Machine-learning estimates, not calculations

We ran ML-predicted r2SCAN on N on C moving with a neighbouring V_C in charge state +1 in SiC (4H) and found that its hopping barrier for long-range diffusion is 4.06 eV.